Estimates, from a fitted model

# ML-estimated m_e* [m₀]; ML-estimated indentation hardness [GPa]
Al5RbS8 is 0.71, 3.15
FeOPSr is 0.95, 5.01